Learned estimates of DFT results for known or invented materials

With ML-r2SCAN+rVV10, we obtain for BaTiO<sub>3</sub>(11-20) [R3m] on top of SnSe<sub>2</sub>(0001) [P-3m1] (remark: this method failed a lab check) a work of separation of 0.31 J m-2.
With ML-r2SCAN, we obtain for a-Sn<sub>0.7</sub>Al<sub>0.13</sub>Zn<sub>0.11</sub>Hf<sub>0.06</sub>O<sub>1.825</sub> (remark: a learned potential made the glass) a static relative permittivity ε<sub>r</sub> of 14.3.
With ML-r2SCAN+rVV10, we obtain for C<sub>6</sub>H<sub>7</sub>BrClP in P-1 an average electron effective mass of 3.6 m0.
With ML-HSE06, we obtain for Ca<sub>2</sub>CoYO<sub>5</sub> in Pnma a formation energy from the elements of -2.70 eV atom⁻¹.
Calculations on In0.0625Ga0.9375P0.125Sb0.875/In0.875Ga0.125P on AlP0.4375Sb0.5625(001) with ML-HSE06+SOC (remark: this method failed a lab check) yield a conduction band offset E<sub>c</sub>(In<sub>0.875</sub>Ga<sub>0.125</sub>P) − E<sub>c</sub>(In<sub>0.0625</sub>Ga<sub>0.9375</sub>P<sub>0.125</sub>Sb<sub>0.875</sub>) of -0.42 eV.
With ML-r2SCAN+rVV10, we obtain for CdCu<sub>2</sub>F<sub>12</sub> in P-4m2 an average electron effective mass of 1.33 m0.
Calculations on the (110) surface of CaAs15Te16 in Im-3m with ML-r2SCAN yield a surface energy per unit area of 0.13 J m-2.
With ML-r2SCAN, we obtain for a LaRh<sub>2</sub>/AlN(0001) Schottky contact an interfacial energy σ of 1.65 J m-2.
With ML-HSE06, we obtain for In<sub>9</sub>AgTe<sub>8</sub>Se<sub>6</sub> in P2<sub>1</sub>/c a formation energy from the elements of -0.50 eV atom⁻¹.
Calculations on CaHo<sub>26</sub>Ir<sub>27</sub> in Pm-3m with ML-r2SCAN yield a bulk modulus of 144 GPa.
With ML-HSE06+SOC, we obtain for the Al<sub>0.8125</sub>Ga<sub>0.1875</sub>As/MgS<sub>0.125</sub>Se<sub>0.875</sub> heterojunction, strained to GaAs (001) (remark: this method failed a lab check) a conduction band offset E<sub>c</sub>(MgS<sub>0.125</sub>Se<sub>0.875</sub>) − E<sub>c</sub>(Al<sub>0.8125</sub>Ga<sub>0.1875</sub>As) of -0.01 eV.
Calculations on Ge at an interstitial site (Ge<sub>i</sub>) in ZrSnO<sub>4</sub> in Cmmm with an ML model of the study of a defect (r2SCAN, against HSE06's band edges) (remark: further charges may be stable) yield a defect formation energy at mid-gap under the most favorable growth conditions of 0.10 eV.
With ML-HSE06, we obtain for Na<sub>2</sub>Al<sub>2</sub>TlGa<sub>3</sub>Si<sub>4</sub>As<sub>12</sub> in P-4 an estimated energy band gap of 1.16 eV.
With ML-HSE06, we obtain for Sc<sub>3</sub>In<sub>7</sub>PO<sub>17</sub> in P-1 an estimated energy band gap of 0.07 eV.
Calculations on a-Al<sub>0.7</sub>Ga<sub>0.21</sub>Sc<sub>0.09</sub>O<sub>1.5</sub> with ML-r2SCAN (remark: a learned potential made the glass) yield an estimated E<sub>gap</sub> (incl. tail states) of 3.87 eV.
Calculations on P-3m1 Ho2O2Se(0001) on C2/m Lu2Si2O7(110) with ML-r2SCAN+rVV10 with HSE06 band edges (remark: 4f levels left out) yield a valence band offset E<sub>v</sub>(Ho<sub>2</sub>O<sub>2</sub>Se) − E<sub>v</sub>(Lu<sub>2</sub>Si<sub>2</sub>O<sub>7</sub>) of 2.94 eV.